Output of a DFT surrogate for materials that may not exist (not first-principles results):

| compound | symmetry | system | theory | remark | result |
|---|---|---|---|---|---|
| MgBr2(0001)/SrGa4O7(001) interface | - | - | ML-r²SCAN+rVV10 with HSE06 band edges | - | valence band step from SrGa4O7 to MgBr2 -0.8 eV |
| erbium lanthanum copper oxide ErLa2CuO6 | P-1 | - | ML-r2SCAN | - | shear modulus 61 GPa |
| SrZn2As2(0001)/Ta3N5(001) interface | - | - | ML-r²SCAN+rVV10 with HSE06 band edges | - | valence band step from Ta3N5 to SrZn2As2 1.4 eV |
| CaF2-type uranium dinitride | - | - | ML-r2SCAN | - | hole effective mass 0.8 m_0 |
| barium iridium nitride Ba2IrN | I-42d | (100) surface | ML-r2SCAN | - | E_vac − E_F 2.2 eV |
| calcium zirconium oxide (CaZrO3) | Pnma | (001) surface | ML-r2SCAN | - | ionisation energy 6.1 eV |
| Cu3NbSe2S2 | Cmm2 | Mg at the Cu position, in the growth regime where the defect forms most readily | ML-r²SCAN with HSE06 band edges | further charges may be stable | defect formation energy E^f for a mid-gap Fermi level 1.7 eV |
| Ge5As5Pt4 | Immm | neutral Pt vacancy, under platinum-rich conditions | ML-r2SCAN | - | formation energy 2.4 eV |
| Y-Pd compound YPd3 | Pm-3m | (110) surface | ML-PBEsol | - | E_vac − E_F 4.1 eV |
| magnesium zinc cadmium telluride Mg5Zn2Cd3Te10 | C2 | - | ML-HSE06 | - | electronic dielectric constant 6.0 |
| rubidium potassium copper fluoride Rb4KCu3F12 | I4/mmm | (101) surface, from the bulk band edges | ML-r2SCAN | - | ionisation energy 5.4 eV |
| pyrochlore dysprosium pyrogermanate | - | neutral O vacancy, under oxygen-rich conditions | ML-r2SCAN | - | formation energy 5.5 eV |
| Pt3Sn(111) bonded to litharge-type SnO(001) | - | - | ML-r²SCAN+rVV10 | this method failed a lab check | interfacial work of separation 1.5 J m⁻² |
| GdY2Sn3Bi3O15 | Cc | - | ML-HSE06 | - | electronic dielectric constant 4.6 |
| chromium holmium molybdenum oxide Cr2HoMoO6 | P2_1/c | - | ML-r²SCAN+U and HSE06 | - | static dielectric constant 17 |
| Na2Cu2ThS4 | C2/m | - | ML-r²SCAN and r²SCAN+rVV10 | - | electronic dielectric constant 5.8 |